These calculated values have been blurred a little, so none is exact

wurtzite AlN, complex of calcium replacing an aluminum atom and a V_Al vacancy
functional: approximate HSE06
remark: the host may rearrange around Ca_Al–v_Al(0); Ca_Al–v_Al can rearrange into a lower defect; v_Al can rearrange into a lower defect
energy released by the reaction Ca_Al(0) + v_Al(0) → Ca_Al–v_Al(0): 1.66 eV

beta-Si3N4, interstitial O atom with a single O atom replacing N as its nearest neighbour
functional: approximate HSE06
fixed-charge binding energy (q = 0): 2.15 eV

HfZrO4 in Pc, gallium replacing a hafnium atom beside a F_O substitution, an ordered alloy
functional: approximate HSE06
remark: the host may rearrange around F_O–Ga_Hf(-2)
binding energy (positive if they attract) (F_O(-1) + Ga_Hf(-1) → F_O–Ga_Hf(-2)): 0.99 eV

monoclinic HfO2, H interstitial beside Ba replacing a Hf atom
functional: approximate HSE06
remark: the host may rearrange around Ba_Hf–H_i(+1); the host may rearrange around Ba_Hf(+1); a lower state of Ba_Hf(+1) may be missing
binding energy with the Fermi level at the host's own trapped hole's level: -0.36 eV